Output of a DFT surrogate for real and hypothetical materials (not calculations):

With ML-HSE06 hybrid DFT, we obtain for Na2Ga2Cu2GeS6 (P2_1/c, monoclinic) an ε_inf of 5.4.

Calculations on La3Ga2Sn2 (Immm, orthorhombic) with ML-r2SCAN meta-GGA yield a shear modulus G of 40 GPa.

Calculations on MgTiRuRh (F-43m, cubic) with ML-r2SCAN meta-GGA yield a plasma energy ħω_p of 5.5 eV.

With ML-r2SCAN meta-GGA, we obtain for Pd2IrTe6 (P-31m, trigonal) a ΔH_f of -0.3 eV atom⁻¹.

With ML-r2SCAN meta-GGA, we obtain for LaAm2Nb9O27 (F222, orthorhombic) a predicted band-gap energy of 0.5 eV.

Calculations on the (111) surface of BaBr2 (Fm-3m) (from the bulk band edges) with ML-HSE06 hybrid DFT yield an ionization potential (IP) of 7.5 eV.

With ML-r2SCAN meta-GGA, we obtain for the (001) surface of BaZnGa2Si (Imm2) a workfunction of 2.4 eV.

With ML-r2SCAN meta-GGA, we obtain for Zr6OPt2 (Pnnm, orthorhombic) a room-temperature resistivity of 191 micro-ohm cm.

Calculations on the (01-15) surface of α-GaGeTe with ML-r2SCAN+D4 yield an ionization potential (IP) of 5.0 eV.

With ML-r2SCAN meta-GGA, we obtain for Fe7Co24Pd (Pm-3m, cubic) a plasma energy ħω_p of 6.0 eV.

Calculations on Zr5SbSn2 (I4/mcm, tetragonal) with ML-r2SCAN meta-GGA yield a shear modulus G of 60 GPa.

Calculations on a dilute Ir solute in Cr (Im-3m) with ML-r2SCAN meta-GGA yield an impurity solution energy relative to its pure element of 0.0 eV.